| Crystal | Symmetry | System | Method | Remark | Result |
|---|---|---|---|---|---|
| melt-quenched amorphous Ge₂₅Sb₃₆Se₃₉ | - | - | ML-r²SCAN+rVV10 | a learned potential made the glass | E_form -0.05 eV/atom |
| trigonal Zn₂SrF₆(101̄0) slab | P3̄1m | from the bulk band edges | ML-r2SCAN | - | VBM depth below vacuum 8.05 eV |
| melt-quenched amorphous HfZrOxNy (Hf:Zr = 50:50, O:N = 51:49) | - | - | ML-r2SCAN | a learned potential made the glass | static relative permittivity εr 27.5 |
| monolayer α-In2Se3 (octahedral In down) on Al(111) | - | - | ML-r²SCAN+rVV10 | - | unrelaxed work of adhesion 0.87 J/m² |
| a-B₆Fe₈₁Ta₁₃ | - | - | ML-r2SCAN | a learned potential made the glass | E_form 0.12 eV/atom |
| largely disordered AlCu gate on HfO₂ | - | - | ML-r2SCAN | a learned potential made the glass; this method failed a lab check | effective work function (EWF) 3.57 eV |
| orthorhombic Sr₃As₄S₉ | Pna2₁ | - | ML-r²SCAN+rVV10 | without LO-TO splitting | highest-frequency Γ mode without LO–TO splitting 401 cm^-1 |
| ferroelectric orthorhombic HfO₂ (100)/monoclinic BiVO₄ (010) interface | - | - | ML-r²SCAN+rVV10 with HSE06 band edges | - | hole barrier from the film into the substrate -0.73 eV |
| melt-quenched amorphous Ga₂₃Nb₁₇Se₂₅Si₃₅ | - | - | ML-r²SCAN+rVV10 | a learned potential made the glass | E_form -0.20 eV/atom |
| a-B₇Co₈₇Hf₆ | - | - | ML-r2SCAN | a learned potential made the glass; the modulus is about 15% above a fully relaxed glass's | modulus of elasticity in tension 156 GPa |
| Sr2HfTe2S2 | I4/mmm | (210) surface, from the bulk band edges | ML-r²SCAN+rVV10 | - | VBM depth below vacuum 4.82 eV |
| La3Se4 on 4H-SiC(0001) | - | - | ML-r²SCAN with HSE06 band edges | this method failed a lab check | n-type Schottky barrier 0.68 eV |
| bilayer WO2Br2 | - | - | ML-r²SCAN+rVV10 | this method failed a lab check | work of adhesion (Wad) 0.236 J/m² |
| trigonal Cu₂Ga₂Zn₂Ca | P3̄m1 | - | ML-r2SCAN | - | ρ(300 K) 12.5 micro-ohm cm |
| amorphous Te49Y35Sc16 oxynitride with 20% N | - | - | an ML model of a learned potential | - | specific mass 4.87 g/cc |
| amorphous Se79Mg21 oxynitride with 36% N | - | - | ML-r2SCAN | a learned potential made the glass | predicted band gap (tail states included) 2.32 eV |